Estimates, from a fitted model

Columns: ML-estimated formation enthalpy [eV/atom]; ML-estimated atomic volume Ω [Å³]
Cs$_2$LiPuCl$_6$: -2.38 30.0
Th$_{1.99}$Cr$_{1.01}$: -0.02 25.4
ThPt$_5$: -0.70 17.91
Ag4NpO5: -1.28 14.58
Th0.55Ce0.45O2: -4.01 13.96
U$_{1.7}$Ti$_{1.3}$O$_6$: -3.55 12.54
USO$_5$: -2.40 14.90
SnPuO3: -2.74 14.65
CaPuO$_3$: -3.47 14.34
ZrPaCl$_9$: -2.01 29.1
ThGe$_2$: -0.62 22.9
Rb$_3$Np$_2$Br$_3$O$_{14}$: -1.51 18.15
H$_4$O$_{10}$U$_2$Zr: -2.54 12.66
U$_{0.63}$Si$_{2.37}$S$_6$: -0.98 24.1
Th$_2$SnTe$_6$: -1.02 31.6
U$_{15}$In$_4$: -0.07 22.9
Fe$_3$Sc$_5$U: -0.14 19.15
U$_3$O$_5$ (Cmcm, orthorhombic): -3.52 14.52
U$_2$TiO$_6$: -3.59 12.71
ThO3: -3.19 13.57
RaBr$_2$: -2.58 35.7
U$_3$Sn (Pm-3n, cubic): -0.17 23.7
U$_{13}$Al$_4$: -0.14 21.0
ThSn2O6: -2.71 13.49
PuZn$_{11}$ (I4$_1$/amd, tetragonal): -0.20 15.89
Tl$_2$NaPuCl$_6$: -1.85 29.3
PaI5: -1.01 43.4
PaI$_4$: -1.15 40.0
CsUO$_3$: -3.16 17.26
MnTh$_2$O$_3$: -3.12 15.31
Th$_3$Zr$_6$TiO$_{20}$: -3.80 12.71
SrSe$_{0.99}$U$_{0.01}$O$_4$: -1.95 14.51